Estimates, from a fitted model

Columns: ML-estimated Debye temperature [kelvin]; ML-estimated shear modulus G [GPa]
VRhCoSi = 378 76
Mg₂.₈₅Cd₀.₁₅Bi₀.₄₉₇₅Sb₁.₄₉₂₅Te₀.₀₁ = 199 15
BaFe2Si2 = 355 47
CaGaNO4 = 377 24
AuLaSi₃ [I4mm, no. 107] = 360 53
P4Au3Er16 = 211 35
B2PdRh3 [P6/mmm] = 369 80
Ni₂Ti = 440 80
CoSnAl₃Y = 390 62
SrFe4P12 [Im-3] = 652 110
CaRu2S2 = 318 48
NiY₂CaO₅ = 447 75
Sm₂PrSi₂ = 281 42
Fe₂ZnGeSe₄ = 223 20
WB₃.₃₆P₀.₈₄ = 713 210
FeYTeSO = 244 33
H₆Ho₂NO₅SeV = 374 35
Sr₃Si₉Se₃₆C [R3m, no. 160] = 173 10
Rh₃As₇ = 402 90
Li₀.₈₈Nb₃O₀.₃H₃.₇ = 437 58
BaCa2V2O8 = 403 39
Zr4Al5Co2 = 451 78
Ce₀.₂Mo₀.₈ = 277 53
Au₂YB₂ [Fddd, no. 70] = 270 48